orthorhombic Mg₃AgBi (space group Pmma, #51) by ML-r2SCAN → resistivity times mean free path along best axis 13.9 ×10⁻¹⁶ Ω m²
orthorhombic Sc₅Pd₆Y (space group Immm, #71) by ML-r2SCAN → resistivity times mean free path along best axis 9.0 ×10⁻¹⁶ Ω m²
orthorhombic Nb₁₂IrAu₃ (space group Pmmm, #47) by ML-r2SCAN → resistivity times mean free path along best axis 14.4 ×10⁻¹⁶ Ω m²
rhombohedral Sr₃Pd₈Pt (space group R-3m, #166) by ML-r2SCAN → resistivity times mean free path along best axis 17.2 ×10⁻¹⁶ Ω m²
tetragonal Mg₃ScIn₄Fe₃Os₂ (space group I4/mmm, #139) by ML-r2SCAN → resistivity times mean free path along best axis 19.7 ×10⁻¹⁶ Ω m²
tetragonal Fe₂Os₃ (space group I4/mmm, #139) by ML-r2SCAN → resistivity times mean free path along best axis 7.7 ×10⁻¹⁶ Ω m²
Y4RuIn (space group P4/mmm) by ML-r2SCAN → resistivity times mean free path along best axis 19.1 ×10⁻¹⁶ Ω m²
tetragonal Ga₂PtSi₂ (space group P4/mbm, #127) by ML-r2SCAN → resistivity times mean free path along best axis 15.0 ×10⁻¹⁶ Ω m²